# Values estimated by a neural network (not simulated directly)

1. Nb–Hf–O glass (23.3 at.% Nb, 6.2 at.% Hf and 70.5 at.% O): ML-r²SCAN+rVV10 (remark: a learned potential made the glass) Young's modulus E 77 GPa
2. amorphous Ni75W25: ML-DFT-r2SCAN (remark: a learned potential made the glass; the modulus is about 15% above a fully relaxed glass's) Young's modulus E 160 GPa
3. non-crystalline CoFeNbP (atomic ratio Co:Fe:Nb:P = 37:24:7:32): ML-DFT-r2SCAN (remark: a learned potential made the glass; the modulus is about 15% above a fully relaxed glass's) Young's modulus E 170 GPa
4. Y–Hf–Ti–O glass (16.6 at.% Y, 10.8 at.% Hf, 8.7 at.% Ti and 63.9 at.% O): ML-r²SCAN+rVV10 (remark: a learned potential made the glass) Young's modulus E 127 GPa
5. amorphous Ge38Se24La38: ML-r²SCAN+rVV10 (remark: a learned potential made the glass) Young's modulus E 51.1 GPa
6. Sn–Ga–In–Zr–O glass (16.9 at.% Sn, 9.7 at.% Ga, 5.7 at.% In, 3.6 at.% Zr and 64.1 at.% O): ML-r²SCAN+rVV10 (remark: a learned potential made the glass) Young's modulus E 126 GPa
7. TiBN glass (atomic ratio Ti:B:N = 8:15:77): ML-DFT-r2SCAN (remark: a learned potential made the glass; the modulus is about 15% above a fully relaxed glass's) Young's modulus E 63 GPa
8. InGeS glass (atomic ratio In:Ge:S = 23:12:65): ML-r²SCAN+rVV10 (remark: a learned potential made the glass) Young's modulus E 29.1 GPa